Estimated by a model fitted to DFT

baddeleyite-type HfO2, complex of a Cu_Hf substitution and a Cu atom at an interstitial site by surrogate HSE06 (remark: shallow levels aren't counted) → thermodynamic charge transition level (0/-1) from the valence band 2.66 eV
TiO2, I_O-V_O pair in charge state +3, rutile by ML-HSE06 → migration barrier 1.91 eV
α-quartz O₂Si, complex of interstitial Li and interstitial vanadium by ML-estimated HSE06 hybrid DFT (remark: shallow levels aren't counted) → (+2/+1) level relative to the valence band maximum 4.16 eV
wurtzite AlN, Si substituting for Al paired with Sn at a site normally held by Al at nearest-neighbour distance by estimated HSE06 (remark: shallow levels aren't counted) → energy of the +2/0 transition above the valence band top 3.87 eV
tetragonal SrTiO3 (I4/mcm), Fe on the Sr site paired with Ta at a Sr site by surrogate HSE06 → binding energy in the neutral charge state 0.61 eV
Hf0.5Zr0.5O2 in hafnia's polar orthorhombic form, with Hf and Zr in alternate (001) planes, nearest-neighbor pair of Ti on the Hf site and a Lu atom occupying a Zr site by surrogate HSE06 (remark: shallow levels aren't counted) → transition level below conduction band (0/-1) 4.87 eV
α-Al2O3, complex of Co at an interstitial site and one Y atom in place of a host Al atom at nearest-neighbour separation by estimated HSE06 → energy lowering upon pairing, Y_Al(0) + Co_i(-1) + e⁻ → Y_Al–Co_i(-2) 0.67 eV
InP (F-43m), C_P with a neighbouring V_P with charge 0, zinc-blende by ML-HSE06 → migration barrier 2.33 eV
ZnTe (F-43m), Mo migration by the interstitial mechanism, zinc-blende, charge +2 by ML-estimated HSE06 → rate-limiting migration barrier 1.07 eV
fluorite CaF2, empty Ca lattice site immediately neighbouring a single Sn atom replacing Ca by ML-predicted HSE06 (remark: shallow levels aren't counted) → 0/-2 level, VBM-referenced 6.02 eV
4H-SiC (P63mc), Se at a site normally held by C with Ga occupying one Si site as its nearest neighbour by estimated HSE06 → binding energy associated with Ga_Si(-1) + Se_C(+1) → Ga_Si–Se_C(0) 0.93 eV
β-Ga2O3 (C2/m), substitutional Te on the O site as a nearest neighbour of a single Ga vacancy by estimated HSE06 (remark: shallow levels aren't counted) → (+3/+1) level measured from the valence band maximum 2.09 eV
BAs, Ge_i, q = +2, zinc-blende by estimated HSE06 → hopping barrier for long-range diffusion 1.88 eV
wurtzite ZnO, 1NN complex of Ca occupying one Zn site with a single Mg atom replacing Zn by ML-predicted HSE06 → equilibrium binding energy at the conduction band's bottom -0.02 eV
beta-Si3N4 (P63/m), one Ge atom in place of a host Si atom paired with Li occupying one Si site at nearest-neighbour distance by estimated HSE06 → binding energy with the Fermi level at the valence band's top 0.14 eV
hexagonal La2O3, complex of a single O interstitial and one Ta atom in place of a host La atom at nearest-neighbour separation by surrogate HSE06 (remark: shallow levels aren't counted) → transition level above valence band (-1/-2) 4.71 eV